Throughout this document, values are a machine-learned model's estimates of what the named functional would produce, not calculations or measurements. Some random noise has been added.

The value we adopt for the estimated r²SCAN separation energy per unit area (after relaxation, impurity kept on the side that minimizes the energy) of a layer of Al(001) on a substrate of Ti-ended TiB2(0001) with sulfur at a coverage of 0.67 ML sandwiched between them (remark: not checked against measurements) is 0.7 J/m^2.
Estimated r²SCAN puts the segregation energy (dopant energy at the best interface site minus that inside the semiconductor) for the Nb_i defect at the plane of contact between FeGe (FeSi type) and Ge(110) (remark: an idealized interface) at -3.84 eV.
At the estimated r2SCAN+rVV10 level, the relaxed interfacial work of separation for In(101) on TiSi(210) with 6.9 nitrogen atoms per square nanometre where the two meet (remark: this method has passed no lab check, and failed one on pairs that react) is about 1.2 J/m^2.
The entry for interstitial zinc at the buried interface of a-Al2O3-covered Si(100) (remark: an idealized interface; a learned potential made the glass) records the estimated r²SCAN interfacial segregation energy as -0.92 eV.
The table lists the estimated HSE E_b for neutral pair from neutral constituents (positive means attraction) for a vacancy of O next to interstitial Fe in ZrSiO4 (I41/amd) as about 2.98 eV.
The estimated HSE binding energy (positive if they attract) (between neutral defects) for the chlorine-arsenic pair (Clᵢ–As_O) in A-La₂O₃ is 0.2 eV.
